Estimates for ideal, clean interfaces

With ML-r2SCAN+rVV10, we obtain for Ti(0001) on MoC(10−10) (tungsten carbide structure) (remark: this method has passed no lab check, and failed one on pairs that react) an interfacial cleavage energy of 6.4 J m⁻².
With ML-r2SCAN+rVV10, we obtain for BaHCl(001) with a SrAg5(10-10) overlayer (remark: this method failed a lab check: work of separation) a work of separation (WoS) of 0.5 J m⁻².